Estimates, from a fitted model

# ML-estimated elastic constant C12 [GPa]
GdMg2Ni2C is 60
gallium copper nickel germanide GaCu$_{3}$NiGe is 100
magnesium tantalum lead oxide MgTa$_{2}$Pb$_{3}$O$_{9}$ is 80
potassium magnesium indium chloride K$_{7}$MgIn$_{4}$Cl$_{21}$ is 12
CsBiI3Br is 7.5
Mg$_{0.8}$Mn$_{0.2}$O$_{2}$H$_{2}$ is 47
Fe0.04Ni2.96C is 180
intermetallic Nb$_{0.4}$Mo$_{0.6}$ is 150
Nb0.31Cl0.69 is 20
intermetallic Pb$_{0.97}$Cu$_{0.03}$ is 38
intermetallic BaIn$_{3}$ is 22
VNCo$_{2}$ is 180
intermetallic Pt$_{0.47}$Ti$_{0.53}$ is 160
Li5In3F14 [P4/mnc] is 33
Zn$_{0.74}$Fe$_{0.18}$Mg$_{0.08}$Al$_{1.92}$Co$_{0.08}$O$_{4}$ is 170
neodymium iron silicide Nd$_{2.34}$Fe$_{0.66}$Si$_{2}$ is 42
Si$_{3}$Au is 75
gallium iron fluoride Ga$_{0.52}$Fe$_{0.48}$F$_{3}$ is 12
Ba0.01K0.99B5.67 is 29
intermetallic Al$_{0.8}$Fe$_{5.8144}$Co$_{0.5056}$W$_{0.88}$ is 130
Co0.204Ni0.816O2 is 90
NaSrIBr$_{2}$ is 13
Ba$_{0.12}$Mn$_{0.0235}$Al$_{1.98}$Fe$_{0.4465}$Co$_{2.43}$Ge$_{3}$O$_{12}$ is 120
Ti$_{4}$Cd$_{0.8}$Mg$_{0.2}$Cu$_{3}$O$_{12}$ is 140
Si$_{2}$Pd is 120
Mn$_{2.43}$Fe$_{0.47}$Ca$_{0.12}$Al$_{1.98}$Si$_{2.82}$Ge$_{0.18}$O$_{12}$ is 110
magnesium oxide MgO$_{3}$ is 59
Ni0.65Cu0.35 is 140
intermetallic CuCoNi is 130
Ta0.43Mo0.57 is 170
Zr$_{0.81}$Se$_{0.5}$S$_{1.5}$ is 27
RbSmF4 is 30